# ML estimates for possibly hypothetical materials

We ran ML-r²SCAN+rVV10 with HSE06 band edges on vanadium substituting for Si in monoclinic Rb$_{3}$SiS$_{3}$ (C2/m, #12) (in the growth that favours it most) (remark: further charges may be stable) and found that its formation energy with Fermi level in mid gap is 0.54 eV.
When Zn substituting for Ga in orthorhombic Mg$_{2}$GaSbN$_{4}$ (Pmn2$_{1}$, #31) is calculated with an ML model of the study of a defect (r²SCAN, against HSE06's band edges) (remark: further charges may be stable), the defect's formation energy in mid-gap, under the growth that favours it is 1.53 eV.
We ran ML-r²SCAN+rVV10 with HSE06 band edges on a vacancy on the Se sublattice in monoclinic ordered MgTe$_{0.5}$Se$_{0.5}$ (Cm, #8) (in the growth that favours it most) (remark: further charges may be stable) and found that its formation energy with Fermi level in mid gap is 1.62 eV.
When N substituting for Te in tetragonal ordered BeTe$_{0.75}$Se$_{0.25}$ (P$\bar{4}$m2, #115) (in the growth that favours it most) is calculated with ML-r²SCAN with HSE06 band edges (remark: further charges may be stable), the formation energy with Fermi level in mid gap is 1.48 eV.
We ran ML-r²SCAN with HSE06 band edges on C substituting for O in monoclinic La$_{2}$Si$_{2}$O$_{7}$ (C2/m, #12) (in the growth that favours it most) (remark: further charges may be stable) and found that its formation energy with Fermi level in mid gap is 3.77 eV.
When Ca substituting for Ag in orthorhombic AgAsSe$_{3}$ (Pbca, #61) (in the growth that favours it most) is calculated with ML-r²SCAN with HSE06 band edges (remark: further charges may be stable), the formation energy with Fermi level in mid gap is 1.10 eV.
When Sn substituting for Tl in tetragonal K$_{2}$TlVTe$_{4}$ (potassium thallium vanadium telluride) (I$\bar{4}$2m, #121) is calculated with an ML model of the study of a defect (r²SCAN+rVV10, against HSE06's band edges, with one trapped carrier's self-interaction removed) (remark: further charges may be stable), the defect's formation energy in mid-gap, under the growth that favours it is 0.39 eV.
When Ag at an interstitial site in orthorhombic PbO (lead oxide) (Pbcm, #57) (in the growth that favours it most) is calculated with ML-r²SCAN+rVV10 with HSE06 band edges (remark: further charges may be stable), the formation energy with Fermi level in mid gap is 1.67 eV.
We ran ML-r²SCAN with HSE06 band edges on N on O's site in MgZn3O4 (Pmn21) (in the growth that favours it most) (remark: further charges may be stable) and found that its formation energy with Fermi level in mid gap is 2.65 eV.
We ran ML-r²SCAN with HSE06 band edges on a vacancy on the Te sublattice in orthorhombic CdBeTe$_{2}$ (cadmium beryllium telluride) (Pna2$_{1}$, #33) (in the growth that favours it most) (remark: further charges may be stable) and found that its formation energy with Fermi level in mid gap is 1.99 eV.
When Al substituting for Sn in tetragonal intermetallic Ta$_{2}$FePtSn$_{2}$ (I$\bar{4}$2d, #122) (in the growth that favours it most) is calculated with ML-r²SCAN with HSE06 band edges (remark: further charges may be stable), the formation energy with Fermi level in mid gap is 0.75 eV.
We ran ML-r²SCAN+rVV10 with HSE06 band edges on interstitial Al in monoclinic InAl$_{2}$P$_{3}$ (indium aluminum phosphide) (Cc, #9) (in the growth that favours it most) (remark: further charges may be stable) and found that its formation energy with Fermi level in mid gap is 3.44 eV.